Machine-learning estimates, not calculations

crystal & theory & remark & result \\
\hline
C2/m NbSb2(10-1) on I4/m Nb5Se4(100) & ML-predicted r²SCAN+rVV10 & - & work of separation per unit area 0.46 J/m² \\
P63/mmc Hf(10-11) on Pm-3m FeRh(100) & ML-predicted r²SCAN+rVV10 & - & work of separation per unit area 4.41 J/m² \\
Co$_{2}$FeGa (100)/TaO$_{2}$ (110) interface & ML-predicted r²SCAN+rVV10 & - & work of separation per unit area 2.08 J/m² \\
Ta (110)/MgWO$_{4}$ ($\bar{1}$11) (wolframite type) & ML-predicted r²SCAN+rVV10 & this method failed a lab check: a work of adhesion's change between two substrates & interface separation energy 2.22 J/m² \\
Ti$_{2}$AlC (0001)/IrGe (011) interface & ML-predicted r²SCAN+rVV10 & - & work of separation per unit area 4.37 J/m² \\
P-6m2 LiPd(0001) on Pm-3m YB6(111) & ML-predicted r²SCAN+rVV10 & - & work of separation per unit area 2.23 J/m² \\
TmMg (100)/Ba$_{2}$SnO$_{4}$ (001) interface & ML-predicted r²SCAN+rVV10 & this method failed a lab check: work of separation & work of separation per unit area 1.57 J/m² \\
NbP (001)/LaRh$_{2}$ (100) interface & ML-predicted r²SCAN+rVV10 & - & work of separation per unit area 3.61 J/m² \\
Ag(001) on YTaO4(010) (M′-fergusonite structure) & ML-predicted r²SCAN+rVV10 & this method failed a lab check: a work of adhesion's change between two substrates & interface separation energy 0.63 J/m² \\
Co$_{2}$MnGa (100)/Pb$_{2}$O$_{3}$ (10$\bar{1}$) interface & ML-predicted r²SCAN+rVV10 & this method failed a lab check: work of separation & work of separation per unit area 3.12 J/m² \\
NiAl(110) on O-ended PdCoO2(0001) (delafossite structure) & ML-predicted r²SCAN+rVV10 & this method has passed no lab check, and failed one on pairs that react & interface separation energy 3.74 J/m² \\
Pm-3m LaMg(110) on R-3m SrCN2(01-12) & ML-predicted r²SCAN+rVV10 & this method failed a lab check: work of separation & work of separation per unit area 1.09 J/m² \\
BaMgF$_{4}$ (010)/CuInSe$_{2}$ (110) interface & ML-predicted r²SCAN+rVV10 & - & work of separation per unit area 0.52 J/m² \\
PtSn$_{2}$ (110)/HfS$_{3}$ (001) interface & ML-predicted r²SCAN+rVV10 & this method failed a lab check: work of separation & work of separation per unit area 0.42 J/m² \\
K (100)/Pm (0001) interface & ML-predicted r²SCAN+rVV10 & - & work of separation per unit area 0.54 J/m² \\
Pm-3m RuAl(110) on P6422 TaSi2(0001) & ML-predicted r²SCAN+rVV10 & - & work of separation per unit area 4.85 J/m² \\